compound & space group & case & functional & remark & result \\
\hline
AgBi₅Te₂ (silver bismuth telluride) & No. 156 & - & ML-r²SCAN+rVV10 & - & shear modulus 15.5 GPa \\
Ac₂Mg₂Se (actinium magnesium selenide) & No. 166 & (011̄8) slab & ML-r²SCAN+rVV10 & - & work function 3.00 eV \\
Ni₂Lu₂O₇ (nickel lutetium oxide) & No. 227 & lutetium-site vacancy & ML-r²SCAN with HSE06 band edges & further charges may be stable & transition level above valence band (+1/0) 0.81 eV \\
(010) CuPSe₂ surface & No. 60 & - & ML-r²SCAN+rVV10 & - & surface energy 0.22 J/m2 \\
γ-nickel & - & dilute-limit Ba incorporation & ML-DFT (r2SCAN) & - & heat of solution from its element 5.00 eV \\
TiSnF₂ (titanium tin fluoride) & No. 8 & - & ML-hybrid DFT (HSE06) & - & predicted band gap 0.00 eV \\
GeP2Se6 & R3 & (10-10) surface & ML-DFT (r2SCAN) & - & surface energy 0.16 J/m2 \\
tantalum diselenide/phosphorene monolayer & - & - & ML-r²SCAN+rVV10 & - & unrelaxed work of separation 0.30 J/m² \\
Ba₂NiMoO₆ (barium nickel molybdenum oxide) & No. 225 & (111) slab & an ML model of the study of adsorption in HSE06+D4 (starting from r²SCAN's structures) & - & adsorption energy of H by HSE06+D4 -0.51 eV \\
Cu₃CdSbS₅ & No. 6 & - & ML-r²SCAN+rVV10 & - & shear modulus 22.4 GPa \\
La2Nb6Sn3 & P-62m & (10-10) surface & ML-DFT (r2SCAN) & - & surface energy 1.33 J/m2 \\
(110) Ba₂Fe₆B₂Ir₃Os₉ surface & No. 123 & - & ML-RPBE & - & adsorption energy of H by RPBE -0.66 eV \\
(0001) CaGeN surface & No. 164 & - & ML-DFT (r2SCAN) & - & surface energy 0.74 J/m2 \\
KLi₂Cu₃As₂ (potassium lithium copper arsenide) & No. 166 & substitutional ruthenium on the arsenic site, in the growth that favours it most & ML-r²SCAN with HSE06 band edges & further charges may be stable & formation energy with Fermi level in mid gap 2.34 eV \\
amorphous Ta₀.₄₇Ba₀.₃₂Nb₀.₂₁O₂.₀₂ & - & - & ML-r²SCAN+rVV10 & a learned potential made the glass & density 6.28 g/cm³ \\
Sc₆TiNb₃Co₅Pt & No. 74 & - & ML-DFT (r2SCAN) & - & formation energy -0.31 eV/atom \\